Machine-learning estimates, not calculations

* alpha-quartz SiO₂ (P3₂21, No. 154), interstitial vanadium complexed with an O interstitial: ML-predicted HSE06 binding energy (Oᵢ (q = -1) + vanadiumᵢ (q = +1) → (Oᵢ–vanadiumᵢ) (q = 0), positive = bound) 3.43 eV
* monoclinic HfO2 (P21/c), Si on Hf's site next to interstitial Ni: ML-HSE06 binding energy (Si_Hf (q = 0) + Niᵢ (q = 0) → (Si_Hf–Niᵢ) (q = 0), positive = bound) 1.39 eV